formula & space group & theory & rms electron group velocity at EF [×10⁵ m/s] \\
\hline
Ta₃NiAg₂Se₃S₃ & Pmmm & ML-r2SCAN+rVV10 & 3.10 \\
Zr6CrSn2 & P-62m & ML-r2SCAN meta-GGA & 2.22 \\
LaAlSe & I4/mmm & ML-r2SCAN+rVV10 & 5.87 \\
ScTa₆Al₄ & P-6m2 & ML-r2SCAN meta-GGA & 3.14 \\
Sc₆Co₅Pd & Cmmm & ML-r2SCAN meta-GGA & 5.53 \\
Fe₂IrBe & Imma & ML-r2SCAN meta-GGA & 4.79 \\
Mg₂Rh₅NiB₂ & P4/mbm & ML-r2SCAN meta-GGA & 4.38 \\
La2RhPd3Bi4 & P-4m2 & ML-r2SCAN+rVV10 & 4.81 \\
ScIr₄CuGa₂ & P4/mmm & ML-r2SCAN meta-GGA & 5.88 \\
Y7PS5 & Cmcm & ML-r2SCAN meta-GGA & 3.40 \\
Sc2Ti3UN6 & P3m1 & ML-r2SCAN meta-GGA & 2.95 \\
Zr2Ir3PtSi4 & P-4m2 & ML-r2SCAN meta-GGA & 4.78 \\
Ni₂S₄Cu₃ & Ima2 & ML-r2SCAN meta-GGA & 2.23 \\
YBeNi₆ & P4/mmm & ML-r2SCAN meta-GGA & 3.04 \\
Ba₅Zn & Cmmm & ML-r2SCAN meta-GGA & 2.70 \\
CaIn₂Ga & Amm2 & ML-r2SCAN meta-GGA & 8.1 \\
Zr3Si2SnSbAs2 & Amm2 & ML-r2SCAN meta-GGA & 4.87 \\
Ba4Sc6GaSb6 & P42/nmc & ML-r2SCAN+rVV10 & 2.53 \\
Ca₂Rh₄GaSb₃ & P-4m2 & ML-r2SCAN meta-GGA & 4.50 \\
Sr₂Pd₃Zn & R-3m & ML-r2SCAN meta-GGA & 6.07 \\
HfZr₂NiIr₂Ga₃ & Amm2 & ML-r2SCAN meta-GGA & 3.94 \\
La₂MgPtAl₃Ge₂ & R-3m & ML-r2SCAN meta-GGA & 5.16 \\
La8AgZn2 & C2/m & ML-r2SCAN meta-GGA & 2.75 \\
Mn2Pd5Al & P3121 & ML-r2SCAN meta-GGA & 5.70 \\